Source of all values: a machine-learned model estimating the named method's output, not calculations or measurements. Some random noise has been added.

The table lists the ML-predicted r2SCAN dopant segregation energy for Zn occupying one Si site placed at the Mo3Si-on-Si(111) interface (remark: an idealized interface) as -1.5 eV.
ML-predicted r2SCAN puts the segregation energy (minimum dopant energy over interface sites minus its energy within the semiconductor) for the ZrMo2 (relaxed from COD 1522745)/Si(111) interface with interstitial S (remark: an idealized interface) at -2.01 eV.
The ML-predicted HSE06 pair binding strength (energy by which the neutral pair lies below its separate neutral constituents) for anatase TiO2 containing an extra Pd atom between lattice sites and the Li interstitial as nearest neighbours is 0.6 eV.
Going by ML-predicted r2SCAN, the interface segregation energy (lowest-energy interface site minus semiconductor bulk site) for interstitial Cu located at the Si(001)/Er boundary (remark: an idealized interface) should be -2.4 eV.
The ML-predicted HSE06 functional places the defect-defect binding energy for a single As atom replacing N in the first coordination shell of Pd at an interstitial site in cubic BN (remark: all defects neutral) at 2.2 eV.
For a layer of Cr(110) on a substrate of Si2N2O(010) (sinoite structure) with 9.3 atoms of N per square nanometre sandwiched between them (remark: this method failed its lab check), ML-predicted r2SCAN+rVV10 gives the relaxed work of separation as about 1.7 J/m².
For one Ba atom in place of a host Si atom and one vanadium atom in place of a host Si atom in adjacent positions in the SiGe (F-43m) lattice, we find the ML-predicted HSE06 neutral binding energy (referenced to the two isolated neutral defects, positive if pairing is favoured) to be 1.67 eV.
Here the pair stabilization energy (energy saved by combining two neutral defects into a neutral complex) for the nearest-neighbour configuration of substitutional Y on the B site and a single Zr interstitial in zinc-blende BAs is given by ML-predicted HSE06 as about 1.7 eV.
We consider a pair of adjacent defects in monoclinic HfO2 comprising one C atom in place of a host O atom and Br on the O sublattice, for which the ML-predicted HSE06 complex binding energy (sum of the two neutral formation energies minus that of the neutral pair) is 4.1 eV.
For the Mn interstitial with Be at a site normally held by Si as its nearest neighbour in silicon, the neutral complex binding energy expected from ML-predicted HSE06 is 2.1 eV.
ML-predicted HSE06 puts the binding energy (energy released when two neutral defects form a neutral pair) for a single N atom replacing P with Cl on the P sublattice as its nearest neighbour in GaP (F-43m) at 0.72 eV.
Here the energy of segregation (dopant at the optimal interface site minus dopant in the semiconductor) for the Sb-on-Si substitution at the buried interface of PtZn (relaxed from COD 1522602)-covered SiGe(110) (remark: an idealized interface) is given by ML-predicted r2SCAN as -0.6 eV.
In ML-predicted r2SCAN, the relaxed adhesion energy (work per area to split the interface, minimized over which surface keeps the impurity) associated with Mo(110)/B-ended TiB2(0001) (aluminium diboride structure) with Cl at 11.1 atoms per nm² between film and substrate (remark: not checked against measurements) is 0.3 J/m2.
